Q: What does ML-r2SCAN with HSE06 band edges give for P on Ga's site in Nb2Al3Ga17Sb16P6 (R3) (remark: further charges may be stable)?
A: The (+/0) charge transition level above the VBM is 0.52 eV.

Task: estimate the ML-r2SCAN+rVV10 with HSE06 band edges result for the point defect Cd_{i} in CdS (F-43m) (remark: further charges may be stable).
Answer: (+/0) charge transition level above the VBM 2.06 eV

Task: estimate the ML-HSE result for the point defect F_{Te} in ordered Hg0.5Cd0.5Te (P-4m2) (remark: further charges may be stable).
Answer: (+/0) charge transition level above the VBM 0.72 eV

Task: estimate the ML-r2SCAN with HSE06 band edges result for the point defect Tc_{Dy} in DyNa2O6Tc (P21/c) (remark: further charges may be stable; 4f levels left out).
Answer: (+/0) charge transition level above the VBM 2.22 eV

Q: What does ML-HSE give for P on Ga's site in Ga4PAs3 (P-43m) (remark: further charges may be stable)?
A: The (+/0) charge transition level above the VBM is 0.97 eV.

Task: estimate the ML-r2SCAN with HSE06 band edges result for the point defect Mg_{Cd} in Be2CdSe3 (Fdd2) (remark: further charges may be stable).
Answer: (+/0) charge transition level above the VBM 0.01 eV

Q: What does ML-HSE give for the point defect Al_{Zn} in HgSe3Zn2 (Cc) (remark: further charges may be stable)?
A: The (+/0) charge transition level above the VBM is 1.43 eV.

Task: estimate the ML-HSE result for the point defect Ni_{Mg} in Mg3N4W (Pmn21) (remark: further charges may be stable).
Answer: (+/0) charge transition level above the VBM 0.91 eV

Task: estimate the ML-HSE result for I on Te's site in GaTe (P63/mmc) (remark: further charges may be stable).
Answer: (+/0) charge transition level above the VBM 0.75 eV

Task: estimate the ML-r2SCAN with HSE06 band edges result for the point defect H_{i} in H3Y (P-3c1) (remark: further charges may be stable).
Answer: (+/0) charge transition level above the VBM 0.37 eV

Task: estimate the ML-HSE result for Te on Sb's site in ScNiSb (F-43m) (remark: further charges may be stable).
Answer: (+/0) charge transition level above the VBM 0.33 eV

Task: estimate the ML-HSE result for H vacancy in Si20H14O2 (P-1) (remark: further charges may be stable).
Answer: (+/0) charge transition level above the VBM 0.86 eV

Task: estimate the ML-HSE result for the point defect La_{Ca} in BaCa2P2 (P-3m1) (remark: further charges may be stable).
Answer: (+/0) charge transition level above the VBM 2.15 eV

Task: estimate the ML-HSE result for the point defect V_{Sb} in Al3Ba3Cs3Sb6Si4 (Pca21) (remark: further charges may be stable).
Answer: (+/0) charge transition level above the VBM 0.81 eV

Task: estimate the ML-r2SCAN with HSE06 band edges result for the point defect Cl_{O} in NiO6Ta2 (C2/c) (remark: further charges may be stable).
Answer: (+/0) charge transition level above the VBM 3.96 eV

Task: estimate the ML-HSE result for the point defect O_{i} in Cu2O4Pt (Fd-3m) (remark: further charges may be stable).
Answer: (+/0) charge transition level above the VBM 0.42 eV

Task: estimate the ML-r2SCAN with HSE06 band edges result for the point defect Br_{O} in Bi2O9W2 (P-1) (remark: further charges may be stable).
Answer: (+/0) charge transition level above the VBM 3.07 eV

Task: estimate the ML-r2SCAN+rVV10 with HSE06 band edges result for the point defect F_{S} in HfS3 (Cmcm) (remark: further charges may be stable).
Answer: (+/0) charge transition level above the VBM 1.56 eV

Q: What does ML-HSE give for the point defect F_{S} in AgNiS3Sb (P212121) (remark: further charges may be stable)?
A: The (+/0) charge transition level above the VBM is 0.68 eV.

Q: What does ML-HSE give for the point defect Ca_{Te} in CaNa2Te6 (Pa-3) (remark: further charges may be stable)?
A: The (+/0) charge transition level above the VBM is 0.75 eV.

Task: estimate the ML-r2SCAN with HSE06 band edges result for interstitial Ta in Ca4Ta2O9 (P21/c) (remark: further charges may be stable).
Answer: (+/0) charge transition level above the VBM 4.77 eV

Q: What does ML-HSE give for the point defect Sn_{Be} in BeCs3H5 (I4/mcm) (remark: further charges may be stable)?
A: The (+/0) charge transition level above the VBM is 1.86 eV.

Q: What does ML-r2SCAN with HSE06 band edges give for the point defect Te_{As} in AsAuGe (C2) (remark: further charges may be stable)?
A: The (+/0) charge transition level above the VBM is 0.43 eV.

Q: What does ML-HSE give for the point defect V_{I} in AgI5S6 (Cmcm) (remark: further charges may be stable)?
A: The (+/0) charge transition level above the VBM is 0.60 eV.

Q: What does ML-r2SCAN+rVV10 with HSE06 band edges give for the point defect Al_{Ge} in GeSSe4W2 (P3m1) (remark: further charges may be stable)?
A: The (+/0) charge transition level above the VBM is 0.36 eV.

Task: estimate the ML-r2SCAN with HSE06 band edges result for the point defect Al_{Be} in BaBe2O7Si2 (Pmn21) (remark: further charges may be stable).
Answer: (+/0) charge transition level above the VBM 6.49 eV

Task: estimate the ML-r2SCAN with HSE06 band edges result for the point defect O_{i} in Lu2O5Ru (C2/c) (remark: further charges may be stable).
Answer: (+/0) charge transition level above the VBM 0.60 eV

Task: estimate the ML-HSE result for the point defect Zr_{Li} in LiNbO4Rb2 (Cmc21) (remark: further charges may be stable).
Answer: (+/0) charge transition level above the VBM 5.01 eV

Task: estimate the ML-r2SCAN+rVV10 with HSE06 band edges result for the point defect Br_{Se} in ordered Sc4Te1.5Se1.5N2 (C2/c) (remark: further charges may be stable).
Answer: (+/0) charge transition level above the VBM 1.08 eV

Q: What does ML-r2SCAN+rVV10 with HSE06 band edges give for the point defect Cl_{S} in BaS3Zr (Pnma) (remark: further charges may be stable)?
A: The (+/0) charge transition level above the VBM is 1.78 eV.

Task: estimate the ML-r2SCAN+rVV10 with HSE06 band edges result for interstitial H in HgCd3S4 (P-43m) (remark: further charges may be stable).
Answer: (+/0) charge transition level above the VBM 1.64 eV

Task: estimate the ML-DD-RSH-CAM result for Zn vacancy in ZnNdGaO4 (Cmcm) (remark: further charges may be stable; 4f levels left out).
Answer: (+/0) charge transition level above the VBM 1.40 eV